Surrogate-model predictions

surrogate HSE06 run on polar orthorhombic HfO2 (Pca21), Sr on Hf's site next to interstitial Li finished: fixed-charge binding energy (q = +2) = 0.2 eV
ML-HSE06 run on 4H-SiC (P63mc), K_C-Ni_Si complex finished: energy lowering upon pairing, K_C(+2) + Ni_Si(0) → K_C–Ni_Si(+2) = 2.67 eV
ML-HSE06 run on germanium, P on Ge's site next to interstitial Na finished: pair binding energy for a Fermi level at mid-gap = -0.36 eV
ML-predicted HSE06 run on wurtzite GaN, nearest-neighbor pair of the Ga vacancy and K in place of one Ga atom (remark: shallow levels aren't counted) finished: transition level above valence band (+1/0) = 0.91 eV
ML-predicted HSE06 run on zinc-blende GaAs, Ag on the Ga sublattice and an extra Ga atom between lattice sites side by side (remark: shallow levels aren't counted) finished: charge transition level (+1/-1) below the conduction band minimum = 0.36 eV
ML-DFT (r2SCAN) run on β-Ga2O3 (#12), interstitial vanadium diffusion, q=+5 finished: migration barrier = 1.13 eV
ML-predicted HSE06 run on sapphire (Al2O3), C on the Al sublattice immediately neighbouring the Se_O substitutional defect (remark: shallow levels aren't counted) finished: transition level above valence band (-2/-3) = 6.1 eV
ML-predicted HSE06 run on diamond cubic Si (Fd-3m), Mg on Si's site next to Sb on Si's site (remark: shallow levels aren't counted) finished: energy of the 0/-1 transition below the conduction band bottom = 0.82 eV
ML-predicted HSE06 run on monoclinic ZrO2, Li in place of one Zr atom next to a vacant Zr site finished: binding energy with the Fermi level at the conduction band's bottom = -1.4 eV
surrogate r2SCAN run on CdTe (F-43m), migration of interstitial Ti, zinc-blende, charge 0 finished: diffusion barrier = 0.69 eV
ML-predicted HSE06 run on 2H-WSe2 (P63/mmc), Ge occupying one W site and substitutional Be on the W site side by side finished: binding energy (positive if they attract) (Be_W(-2) + Ge_W(-1) → Be_W–Ge_W(-3)) = -0.49 eV
estimated HSE06 run on wurtzite AlN (P63mc), complex of Hf replacing an Al atom and a Re_Al substitution finished: binding energy associated with Hf_Al(+1) + Re_Al(0) → Hf_Al–Re_Al(+1) = 0.44 eV
ML-estimated HSE06 run on beta-Si3N4 (P63/m), Ba_Si substitution next to Ge substituting for Si (remark: shallow levels aren't counted) finished: depth of the -1/-2 level below the CBM = 3.32 eV
estimated HSE06 hybrid DFT run on MoS2 (P63/mmc), vanadium migration by the interstitial mechanism, bulk 2H, charge 0 finished: migration barrier = 1.39 eV
estimated r2SCAN run on C (Fd-3m), Pt on the C site paired with a C vacancy, q = +2, diamond-cubic finished: diffusion barrier = 8.76 eV
surrogate HSE06 run on HfZrO4 (Pc), Mn in place of one Zr atom next to a Na atom occupying a Zr site, an ordered alloy (remark: shallow levels aren't counted) finished: +2/+1 ionization level above the VBM = 0.57 eV
estimated HSE06 run on α-quartz SiO2, As in place of one Si atom next to Nb in place of one Si atom finished: binding energy for all-neutral constituents = 2.48 eV